Properties predicted by machine learning for possibly hypothetical materials (not simulated directly).

1. Sr3P4 (010) (Fdd2) with a NaI (100) (Fm-3m) overlayer: ML-r2SCAN+rVV10 (remark: this method failed a lab check) work of separation 0.4 J/m²
2. R-3c Al2O3(01-12) on I4/mmm Ca4Sb2O(001): ML-r2SCAN+rVV10 (remark: this method failed a lab check) work of separation 1.0 J/m²
3. Im-3m Nb(110) on Immm CsS(010): ML-r2SCAN+rVV10 (remark: this method failed a lab check) work of separation 1.9 J/m²
4. TaN (10-11) (P-62m) with an YPd3 (111) (Pm-3m) overlayer: ML-r2SCAN+rVV10 (remark: this method failed a lab check) work of separation 2.9 J/m²
5. Pm-3m YMg(110) on P-3m1 Nd2O3(0001): ML-r2SCAN+rVV10 (remark: this method failed a lab check) work of separation 1.6 J/m²
6. Na2S5 (110) (Pnma) with a SrMg2As2 (0001) (P-3m1) overlayer: ML-r2SCAN+rVV10 (remark: this method failed a lab check) work of separation 0.5 J/m²
7. YSi (010) (Cmcm) with a KCl (100) (Fm-3m) overlayer: ML-r2SCAN+rVV10 (remark: this method failed a lab check) work of separation 0.6 J/m²
8. ScI (010) (Cmcm) with a BaTiF6 (11-20) (R-3m) overlayer, fit 2: ML-r2SCAN+rVV10 (remark: this method failed a lab check) work of separation 0.4 J/m²
9. YGe3 (001) (Cmcm) with an YSb (100) (Fm-3m) overlayer: ML-r2SCAN+rVV10 (remark: this method failed a lab check) work of separation 1.1 J/m²
10. Ge (110) (Fd-3m) with a KNiF3 (110) (Pm-3m) overlayer: ML-r2SCAN+rVV10 (remark: this method failed a lab check) work of separation 1.0 J/m²
11. P42/nmc HfO2(101) on Fm-3m Li2Te(111): ML-r2SCAN+rVV10 (remark: this method failed a lab check) work of separation 0.6 J/m²
12. Rb2O (110) (Fm-3m) with a KCl (110) (Fm-3m) overlayer, fit 4: ML-r2SCAN+rVV10 (remark: this method failed a lab check) work of separation 0.5 J/m²